Surrogate-model predictions

Compound; Method; Remark; W_sep [J/m2]
P4/mmm FePt(001) on Pnma MgB4(001); surrogate r2SCAN+rVV10; this method failed a lab check: work of separation; 4.73